These notes report only estimates from a machine-learned model of what the named methods would give, not calculations or measurements. Some random noise has been added.

System: an extra Ni atom between lattice sites at the interface of PtGe2 on Ge(001) (remark: an idealized interface); functional: ML-predicted r2SCAN; interface segregation energy (lowest-energy interface site minus semiconductor bulk site): -2.0 eV.
Property: interfacial segregation energy; system: the Li_i defect at the interface of amorphous SiO1.22N0.52 on Si(001) (remark: an idealized interface; a learned potential made the glass); ML-predicted r2SCAN value: about -1.4 eV.
For the segregation energy (negative when the best interface site is more stable than a site inside the semiconductor) for the Al_Si substitutional defect at the Si(001) face beneath a layer of Pd5B2 (remark: an idealized interface), the ML-predicted r2SCAN value is about -1.6 eV.
In the case of YSb on Ge(001) with an extra C atom between lattice sites at the interface (remark: an idealized interface), the best-site segregation energy (interface minus semiconductor interior) from ML-predicted r2SCAN is -2.46 eV.
The ML-predicted r2SCAN number for the interface segregation energy of S substituting for Si at the interface of SiGe(001) with an overlayer of Y3Si5 (AlB2 type with ordered vacancies) (remark: an idealized interface) is -2.81 eV.
In this work, the segregation energy (energy change on moving the dopant from inside the semiconductor to its most stable interface site) for the O_i defect at the junction of Mo3Si and Si(110) (remark: an idealized interface) at the ML-predicted r2SCAN level is about -0.4 eV.
The short answer is that the ML-predicted r2SCAN dopant segregation energy (best interface site relative to the semiconductor interior, negative if the interface is preferred) for the Be-on-Si substitution at the boundary between Si(110) and a film of NiSi2 (fluorite type) (remark: an idealized interface) is -2.8 eV.
Property: energy of segregation (dopant at the optimal interface site minus dopant in the semiconductor); system: a single Fe interstitial at the NiSi/SiGe(001) interface (remark: an idealized interface); ML-predicted r2SCAN value: -2.1 eV.
If you need the segregation energy for an interface between Ni3Sn4 and Si(001) containing a single Nb interstitial (remark: an idealized interface), ML-predicted r2SCAN gives about -2.0 eV.
What does ML-predicted r2SCAN give for the segregation energy of an interface between VGe2 and Si(110) containing the Ga_Si substitutional defect (remark: an idealized interface)? -0.70 eV.
